Machine-learning estimates, not calculations

At the ML-predicted HSE06 level, an In atom occupying an Al site paired with an Al vacancy in wurtzite AlN shows a binding energy (positive if they attract) (Fermi level at the valence band's top) of 0.01 eV.
According to ML-HSE06, a vacancy of Ga next to interstitial Ni in ZB GaAs has a binding energy for E_F pinned at the conduction band's bottom of 0.82 eV.
At the estimated HSE06 level, C on Si's site next to interstitial Cl in 4H-SiC shows a binding energy of the neutral pair of 1.86 eV.
According to estimated HSE06, Ge replacing a Si atom next to an extra, interstitial Fe atom in quartz (SiO2) (P3221) (remark: shallow levels aren't counted) has a position of the 0/-1 level above the VBM of 7.01 eV.
At the ML-predicted HSE06 level, O in place of one Ga atom beside Mn in place of one Ga atom in crystalline InGaZnO4, with Ga and Zn ordered in rows (remark: shallow levels aren't counted) shows a transition level for 0/-1 relative to the VBM of 2.48 eV.
According to ML-HSE06, the F_O-C_i complex in monoclinic HfO2 (remark: shallow levels aren't counted) has a transition level above valence band (+1/-1) of 3.25 eV.
At the ML-HSE06 level, magnesium at a zinc site next to a Ni_i interstitial in wurtzite ZnO (remark: shallow levels aren't counted) shows a location of ε(+2/+1) above the valence band edge of 0.91 eV.
According to estimated r2SCAN, N on the Cu site paired with a Cu vacancy in fcc Cu has a rate-limiting migration barrier of 1.05 eV.
According to surrogate HSE06, Mo on the Sr sublattice and Sb at a site normally held by Sr side by side in tetragonal SrTiO3 has a reaction energy gain for Mo_Sr(+2) + Sb_Sr(+1) → Mo_Sr–Sb_Sr(+3) of 0.3 eV.
At the ML-estimated HSE06 level, the C-on-Sn substitution directly beside the Cl interstitial in cassiterite (SnO2) shows a binding energy (positive if they attract) (C_Sn(+1) + Cl_i(+2) → C_Sn–Cl_i(+3)) of 1.34 eV.
According to ML-predicted HSE06, a complex of rhenium at a calcium site and a Cr_i interstitial in fluorite CaF2 has a stabilization energy of the pair in Re_Ca(-1) + Cr_i(0) → Re_Ca–Cr_i(-1) of 1.84 eV.
According to estimated HSE06, the Si_Ga-Si_Ga complex in β-Ga2O3 has a binding energy (positive if they attract) (Fermi level at the host's own trapped hole's level) of -0.3 eV.